Estimated by a model fitted to DFT

[surrogate HSE06] diamond cubic Si [Fd-3m], complex of substitutional B on the Si sublattice and Pd in place of one Si atom (remark: shallow levels aren't counted): E(0/-1) − E_VBM = 0.7 eV
[ML-predicted HSE06] bulk 2H-WS2, complex of iodine substituting for sulfur and magnesium at a tungsten site (remark: shallow levels aren't counted): position of the 0/-1 level above the VBM = 0.22 eV
[estimated r2SCAN] monoclinic HfO2, S in interstitial configuration in charge state 0: long-range migration barrier = 1.78 eV
[ML-HSE06] α-Al2O3, 1NN complex of one Li atom in place of a host Al atom with Sc at a site normally held by Al (remark: shallow levels aren't counted): thermodynamic -1/-2 level above the valence band = 1.62 eV